formula, space group, functional, plasma frequency ωp [eV]
PdO2, P42/mnm, ML-r2SCAN, 2.5
tetragonal CaCuB, #129, ML-r2SCAN+rVV10, 4.6
tetragonal Ca3AgGa2, #123, ML-r2SCAN, 5.6
Sc4Pt2InAu, R-3m, ML-r2SCAN, 4.3
hexagonal YVGe3, #194, ML-r2SCAN, 1.2
tetragonal MgNb3Ru4, #139, ML-r2SCAN, 3.4
AgGe5S4, I4/mmm, ML-r2SCAN, 4.1
monoclinic Ca2Au6Sn, #8, ML-r2SCAN, 4.1